Predictions of a model fitted to DFT for possibly hypothetical materials (not simulated directly):

[ML-r²SCAN+rVV10] Rb6BiRhAuBr11 (space group C2/m): modulus of rigidity = 7.2 GPa
[ML-r²SCAN+rVV10] La5AlSe4 (space group I4/m): modulus of rigidity = 35.8 GPa
[ML-r2SCAN] MgPd5Ba2 (space group Immm): modulus of rigidity = 25.6 GPa
[ML-r2SCAN] GePtZn (space group Pnma): modulus of rigidity = 31.2 GPa